Learned estimates of DFT results for materials that may not exist.

1. InGa on top of amorphous Al2O3: ML-r²SCAN (remark: a learned potential made the glass; this method failed a lab check) effective work function 3.94 eV
2. AuPd on top of amorphous HfO2: ML-r²SCAN (remark: a learned potential made the glass; this method failed a lab check) effective work function 5.02 eV
3. AlRu on top of amorphous SiO2: ML-r²SCAN (remark: a learned potential made the glass; this method failed a lab check) effective work function 4.03 eV
4. crystalline Pd on top of amorphous Al2O3: ML-r²SCAN (remark: a learned potential made the glass; this method failed a lab check) effective work function 5.33 eV
5. largely disordered Ni3Sr on top of amorphous Al2O3, with 4.5 interfacial O atoms per nm²: ML-r²SCAN (remark: a learned potential made the glass; this method failed a lab check) effective work function 3.58 eV
6. crystalline Lu on top of amorphous HfSiO4, with 7 interfacial O atoms per nm²: ML-r²SCAN (remark: a learned potential made the glass; this method failed a lab check) effective work function 3.60 eV
7. crystalline HfTiC2 on top of amorphous Al2O3, with 2 interfacial O atoms per nm²: ML-r²SCAN (remark: a learned potential made the glass; this method failed a lab check) effective work function 3.59 eV
8. V3Pt on top of amorphous Al2O3: ML-r²SCAN (remark: a learned potential made the glass; this method failed a lab check) effective work function 4.19 eV
9. Ag3Ti on amorphous ZrO2: ML-r²SCAN (remark: a learned potential made the glass; this method failed a lab check) effective work function 3.88 eV
10. Pt3La on top of amorphous SiO2: ML-r²SCAN (remark: a learned potential made the glass; this method failed a lab check) effective work function 3.74 eV
11. crystalline CaC on top of amorphous HfO2: ML-r²SCAN (remark: a learned potential made the glass; this method failed a lab check) effective work function 3.36 eV
12. crystalline Ta on top of amorphous HfSiO4, with 4.5 interfacial O atoms per nm²: ML-r²SCAN (remark: a learned potential made the glass; this method failed a lab check) effective work function 4.17 eV
13. largely disordered IrTi on amorphous HfO2 with 7 O/nm² between them: ML-r²SCAN (remark: a learned potential made the glass; this method failed a lab check) effective work function 4.42 eV
14. crystalline MoTiN2 on top of amorphous Al2O3, with 7 interfacial O atoms per nm²: ML-r²SCAN (remark: a learned potential made the glass; this method failed a lab check) effective work function 6.16 eV
15. crystalline Nb3TiN4 on top of amorphous Al2O3: ML-r²SCAN (remark: a learned potential made the glass; this method failed a lab check) effective work function 3.77 eV
16. La3Cd on top of amorphous HfO2, with 4.5 interfacial O atoms per nm²: ML-r²SCAN (remark: a learned potential made the glass; this method failed a lab check) effective work function 3.33 eV
17. crystalline Ru3Zr on top of amorphous Al2O3: ML-r²SCAN (remark: a learned potential made the glass; this method failed a lab check) effective work function 4.26 eV
18. crystalline AlWN2 on top of amorphous HfO2: ML-r²SCAN (remark: a learned potential made the glass; this method failed a lab check) effective work function 4.04 eV
19. Ni3Hf on top of amorphous ZrO2, with 7 interfacial O atoms per nm²: ML-r²SCAN (remark: a learned potential made the glass; this method failed a lab check) effective work function 4.19 eV
20. crystalline Nb3LuN4 on top of amorphous Al2O3, with 7 interfacial O atoms per nm²: ML-r²SCAN (remark: a learned potential made the glass; this method failed a lab check) effective work function 5.46 eV
21. AuSr on top of amorphous HfO2, with 2 interfacial O atoms per nm²: ML-r²SCAN (remark: a learned potential made the glass; this method failed a lab check) effective work function 3.55 eV
22. TaCo on top of amorphous ZrO2: ML-r²SCAN (remark: a learned potential made the glass; this method failed a lab check) effective work function 4.00 eV
23. crystalline NbPt on top of amorphous ZrO2: ML-r²SCAN (remark: a learned potential made the glass; this method failed a lab check) effective work function 4.08 eV
24. Tl3Nb on top of amorphous Al2O3, with 7 interfacial O atoms per nm²: ML-r²SCAN (remark: a learned potential made the glass; this method failed a lab check) effective work function 4.89 eV